Formula; Space group; Method; Result
BiIn3K2S5; P21; ML-r2SCAN meta-GGA; high-frequency dielectric constant ε_∞ (r2SCAN) 5.7
DyZnAl; P63/mmc; ML-r2SCAN meta-GGA; formation energy -0.5 eV per atom